Values estimated by a neural network (not simulated directly)

MgB₇(010)/Na₂PtO₂(001) interface; ML-r2SCAN+rVV10 with HSE06 band edges; valence band offset (MgB₇ relative to Na₂PtO₂): 1.15 eV